Machine-learning estimates, not calculations

baddeleyite (ZrO2), titanium substitutional on zirconium next to an interstitial copper atom | surrogate hybrid DFT (HSE06) (remark: shallow levels aren't counted) | E_c − ε(+/0): 1.85 eV
zinc-blende BN, lithium substitutional on boron next to an antimony substitutional on boron | ML-estimated hybrid DFT (HSE06) (remark: shallow levels aren't counted) | ε(2+/+) − E_v: 0.24 eV
3C-SiC, As_{i} migration, q = 0 | ML-DFT (r2SCAN) | migration barrier: 1.66 eV
α-GaN, fluorine substitutional on nitrogen next to an interstitial chlorine atom | ML-hybrid DFT (HSE06) | E_bind (Fermi level in the middle of the gap, > 0 is attractive): 0.92 eV
beta-Ga2O3 (space group C2/m), B on Ga's site next to S on O's site | surrogate hybrid DFT (HSE06) | E_bind (Fermi level at the host's own trapped hole's level, > 0 is attractive): 1.23 eV
2H-WSe2, fluorine substitutional on selenium next to a molybdenum substitutional on tungsten | ML-estimated hybrid DFT (HSE06) | E_bind ((F_{Se}-Mo_{W})^× formed from F_{Se}^× + Mo_{W}^×, > 0 is attractive): 0.11 eV
zircon-type HfSiO4, iron substitutional on silicon next to an interstitial nitrogen atom | surrogate hybrid DFT (HSE06) (remark: shallow levels aren't counted) | ε(3-/4-) − E_v: 5.74 eV
wurtzite ZnO (space group P6_3mc), arsenic substitutional on oxygen next to a silicon substitutional on zinc | estimated hybrid DFT (HSE06) | E_bind (Fermi level in the middle of the gap, > 0 is attractive): 1.2 eV
beta-Si3N4, silver substitutional on silicon next to a magnesium substitutional on silicon | ML-estimated hybrid DFT (HSE06) | E_bind ((Ag_{Si}-Mg_{Si})′′′′ formed from Ag_{Si}′′ + Mg_{Si}′′, > 0 is attractive): -1.44 eV
Si-I, silicon vacancy next to an interstitial iron atom | surrogate hybrid DFT (HSE06) | E_bind ((V_{Si}-Fe_{i})′′ formed from V_{Si}′′ + Fe_{i}^×, > 0 is attractive): 1.92 eV
sapphire (Al2O3), aluminum vacancy next to an interstitial sodium atom | ML-hybrid DFT (HSE06) (remark: shallow levels aren't counted) | ε(-/2-) − E_v: 1.63 eV
rock-salt MgO, aluminum substitutional on magnesium next to a tellurium substitutional on oxygen | estimated hybrid DFT (HSE06) | E_bind ((Al_{Mg}-Te_{O})^•• formed from Al_{Mg}^• + Te_{O}^•, > 0 is attractive): -0.05 eV
polar orthorhombic HfO2, W_{i} migration, q = 0 | ML-predicted DFT (r2SCAN) | migration barrier: 2.31 eV
cubic diamond (C), substitutional aluminum next to substitutional hafnium | ML-predicted hybrid DFT (HSE06) | E_bind ((Al_{C}-Hf_{C})′ formed from Al_{C}′ + Hf_{C}^×, > 0 is attractive): -1.48 eV
ordered zinc-blende SiGe, Cd_{i} migration, q = +2 | ML-estimated hybrid DFT (HSE06) | migration barrier: 0.53 eV
bixbyite In2O3 (space group Ia-3), Sr on In's site next to interstitial Mn | surrogate hybrid DFT (HSE06) (remark: shallow levels aren't counted) | ε(3+/2+) − E_v: 1.03 eV